Surrogate-model predictions

Within estimated r2SCAN, N in interstitial configuration in the +1 charge state in HfO2 (Pca21) (polar orthorhombic) is found to have a migration barrier of 1.43 eV.
Within ML-predicted HSE06, scandium substituting for silicon paired with a chromium atom at an interstitial site in 4H-SiC is found to have a fixed-charge binding energy for Sc_Si(-1) + Cr_i(+1) → Sc_Si–Cr_i(0) of 1.1 eV.
Within surrogate HSE06, F on N's site next to interstitial Ni in wurtzite GaN is found to have a binding energy with the Fermi level at mid-gap of 0.05 eV.
Within estimated HSE06, the Al_i-Al_i complex in α-Al2O3 (R-3c) is found to have a binding energy with the Fermi level at the conduction band's bottom of 2.4 eV.
Within estimated HSE06, a vacancy of O next to interstitial vanadium (V, which isn't a vacancy) in monoclinic ZrO2 (P21/c) is found to have an association energy (energy cost of separating the pair) for V(O)^- + vanadium(i)^- ⇌ (V(O)–vanadium(i))^2- of 1.3 eV.
The P_C-Be_i pair in C (Fd-3m) was studied in estimated HSE06 (remark: shallow levels aren't counted), where its transition level below conduction band (+1/0) equals 1.16 eV.
Within ML-predicted HSE06, the Mg_Zr-W_Hf pair in Hf0.5Zr0.5O2 in hafnia's polar orthorhombic form, with Hf and Zr in alternate (001) planes (remark: shallow levels aren't counted) is found to have a ε(+2/0) referenced to the valence band edge of 0.82 eV.